Approximate values from a learned model for materials that may not exist (not first-principles results)

[ML-r²SCAN] Mg5Pt4Zn4 (I4/m): luminous transmittance of a 10 nm thick film = 27.0 %
[ML-r²SCAN] Nd2RuRhP2O2 (P-4m2): luminous transmittance of a 10 nm thick film = 35.1 %
[ML-r²SCAN] Ba2Pd3P (Pmm2): luminous transmittance of a 10 nm thick film = 35.8 %
[ML-r²SCAN] Mn5Rh4Sn (P4/mmm): luminous transmittance of a 10 nm thick film = 23.1 %
[ML-r²SCAN] Sr2GaNi3Ir6Rh4 (P6/mmm): luminous transmittance of a 10 nm thick film = 16.2 %
[ML-r2SCAN+rVV10] Zr3Bi2Ge (Cmcm): luminous transmittance of a 10 nm thick film = 22.8 %
[ML-r2SCAN+rVV10] Y4GeAsSe2 (P2/m): luminous transmittance of a 10 nm thick film = 46.9 %
[ML-r²SCAN] Ba2Au3Sn (Pmm2): luminous transmittance of a 10 nm thick film = 40.8 %